Estimates, from a fitted model

For each compound: ML-estimated thermal conductivity [W/(cm K)]; ML-estimated heat of formation [eV/atom]
Bi₂Si₂O₇, 0.023 -2.27
NaNdTeNiO₆, 0.024 -2.11
MnErSCl₂, 0.018 -1.94
SbBr5 (P63/mmc), 0.008 -0.47
Na₂SnICl₃, 0.0051 -1.46
K2LuGaF8, 0.020 -3.53
Eu₃Si₂Se₆, 0.013 -1.54
Rb2Ga2Sn3O10, 0.040 -2.06
hexagonal InBiS₃ (P6₁, hexagonal), 0.0075 -0.52
InIr, 0.34 -0.20
Ca(OsSb₃)₄, 0.022 -0.20
Na₀.₉₄K₀.₀₆Br, 0.019 -1.88
Bi₂Te₂.₇₆Se₀.₂₄, 0.011 -0.17
Sr₆SnO₈, 0.029 -2.90
Bi4Se3O12, 0.012 -1.14
SmAs₂Pt, 0.076 -1.03
Al₈PPb₃, 0.17 -0.03
SnO₁.₉Se₀.₁, 0.31 -1.90
La₂MgRu₂Se₅S₂, 0.011 -1.30
Ca₀.₄Sr₀.₆Co₁.₉As₂, 0.12 -0.63
TbMn₂Ni₃SbAs₂, 0.045 -0.59
ZnTaSe, 0.067 -0.58
HfHg3Se2Br6, 0.0036 -0.89
PbS2, 0.015 -0.36